R-3m Sb2Te2Se(0001) on R-3m Ca2AsI(0001)
functional: ML-r²SCAN+rVV10 with HSE06 band edges
valence offset (film less substrate): 0.48 eV